| Formula | Space group | Case | Functional | Remark | Result |
|---|---|---|---|---|---|
| amorphous Sn23.1Bi6.7Mg3.5W1.8O65 | - | - | ML-r2SCAN+rVV10 | a learned potential made the glass | E_form -1.84 eV per atom |
| rhombohedral LaCuO2(01-12) deposited on tetragonal CuInTe2(001), lattice match 2 | - | - | ML-r2SCAN+rVV10 with HSE06 band edges | - | valence band discontinuity ΔEv (positive if higher in LaCuO2) -1.19 eV |
| KAgBr2(021) slab | #63 | from the bulk band edges | ML-r2SCAN+rVV10 | - | ionisation energy 5.61 eV |
| amorphous Si33Se42Te25 | - | - | ML-r2SCAN with HSE06's shift | a learned potential made the glass; this method failed a lab check | estimated optical gap E_opt from Tauc extrapolation 1.81 eV |
| amorphous FeSiH (atomic ratio Fe:Si:H = 12:30:58, 2.175 g/cc) | - | - | ML-r2SCAN meta-GGA | a learned potential made the glass | static relative permittivity 11.6 |
| IrSbTe | #198 | interstitial hydrogen atom, at the chemical potential limit most favorable to the defect | ML-r2SCAN with HSE06 band edges | further charges may be stable | formation energy for EF in the middle of the band gap 1.16 eV |
| Rb2NaAlP2 | #62 | - | ML-r2SCAN+rVV10 | - | formation energy from the elements -0.66 eV per atom |
| AgCd2GaTe4(101) slab | #121 | from the bulk band edges | ML-HSE06 hybrid DFT | - | ionisation energy 5.56 eV |